Surrogate-model predictions

Task: estimate the ML-estimated r²SCAN+rVV10 result for a hexagonal Ru (10-10)/orthorhombic AlO2H (100) stack (remark: this method failed a lab check: work of separation).
Answer: work of separation 1.01 J/m²

Q: What does ML-estimated r²SCAN+rVV10 give for an orthorhombic CuTe (001)/cubic ZrN (100) stack?
A: The work of separation is 1.34 J/m².